Crystal & Symmetry & System & Method & Remark & Result \\
\hline
amorphous Sb11Ag11Se78 & - & - & ML-r2SCAN with HSE06's shift & a learned potential made the glass; this method failed a lab check & estimated band gap energy by the Tauc method 0.92 eV \\
CsLa$_{2}$AsTe$_{2}$ & P$\bar{3}$m1, no. 164 & (01$\bar{1}$3) facet & ML-r2SCAN+rVV10 & - & ionization potential 4.02 eV \\
face-centered cubic Pt & - & Ru at infinite dilution & ML-r2SCAN & - & enthalpy of dissolution of the solute from its elemental form -0.08 eV \\
HfNi5 & F-43m & - & ML-r2SCAN, quasi-harmonic to first order & - & average linear CTE at room temperature (r2SCAN) 9.9 ppm/K \\
RbKNa2Li12Si4O16 & I4/m & - & ML-HSE06 & - & estimated VBM–CBM gap 6.68 eV \\
Ta$_{3}$NiB$_{5}$ & P$\bar{6}$2c, no. 190 & - & ML-r2SCAN & - & bulk modulus 301 GPa \\
Ca$_{2}$PtSe$_{4}$ & Pbam, no. 55 & - & ML-HSE06 & - & estimated VBM–CBM gap 0.83 eV \\
Sr$_{5}$ScPtO$_{8}$ & P$\bar{4}$m2, no. 115 & - & ML-HSE06 & - & electron effective mass 3.3 m₀ \\
CsAcSiSe$_{4}$ & P2$_{1}$/m, no. 11 & hafnium at the actinium position & ML-r2SCAN+rVV10 with HSE06 band edges & further charges may be stable & (+1/0) donor level above the valence band 2.16 eV \\
IrAl/ZrO$_{2}$ & - & - & ML-r2SCAN & a learned potential made the glass & rigid work of separation 2.71 J/m^2 \\
CdTe/Hg$_{0.4375}$Cd$_{0.5}$Mg$_{0.0625}$Te heterojunction, coherently strained to (110)-oriented CdTe & - & - & ML-HSE06+SOC & this method failed a lab check & VBO (CdTe − Hg$_{0.4375}$Cd$_{0.5}$Mg$_{0.0625}$Te) -0.19 eV \\
Ga$_{3}$GeO & Cmcm, no. 63 & neutral oxygen vacancy, in the oxygen-rich limit & ML-r2SCAN & - & E$_{form}$ 3.54 eV \\
Al3Si on amorphous ZrO2 with 4.5 O/nm² between them & - & - & ML-r2SCAN & a learned potential made the glass; this method failed a lab check & eWF 3.60 eV \\
CaSnAuTe$_{3}$ & P2$_{1}$/m, no. 11 & - & ML-HSE06 & - & estimated VBM–CBM gap 0.00 eV \\
Ac3Al9Ge2Te18Se2 & Pmma & - & ML-r2SCAN+rVV10 & - & electron effective mass 0.48 m₀ \\
Mg3In36CrN40 & Pm & - & ML-HSE06 & - & estimated VBM–CBM gap 0.96 eV \\
Fe$_{2}$Te$_{2}$O$_{7}$ & Pnma, no. 62 & - & ML-r2SCAN & - & r2SCAN-BTE orientationally averaged lattice thermal conductivity at room temperature in the isotopically pure limit 2.49 W/(m K) \\
Ca2In3Ga2 & C2/m & Ca and Ga on each other's sites, charge: 0 & ML-r2SCAN & - & total energy change on exchanging the positions of two nearby atoms 1.75 eV \\
Th$_{2}$COTe & I$\bar{4}$m2, no. 119 & - & ML-r2SCAN+rVV10 & - & estimated VBM–CBM gap 0.99 eV \\
C$_{10}$H$_{28}$Cl$_{4}$Pb$_{4}$O$_{4}$ & P$\bar{1}$, no. 2 & - & ML-HSE06 & - & estimated VBM–CBM gap 4.83 eV \\
Y$_{2}$TaTiGe$_{5}$C & P$\bar{6}$2m, no. 189 & - & ML-r2SCAN & - & shear modulus μ 79 GPa \\
Sb & R$\bar{3}$m, no. 166 & Ni at infinite dilution & ML-r2SCAN+rVV10 & - & enthalpy of dissolution of the solute from its elemental form 0.98 eV \\
MoCr2SbAl2 & P4mm & Sb and Mo on each other's sites, charge: 0 & ML-r2SCAN & - & total energy change on exchanging the positions of two nearby atoms 2.07 eV \\
Ge/Hg$_{0.375}$Zn$_{0.4375}$Cd$_{0.1875}$S heterojunction, coherently strained to (110)-oriented In$_{0.3125}$Ga$_{0.6875}$As & - & - & ML-HSE06+SOC & this method failed a lab check & CBO (Hg$_{0.375}$Zn$_{0.4375}$Cd$_{0.1875}$S − Ge) -0.30 eV \\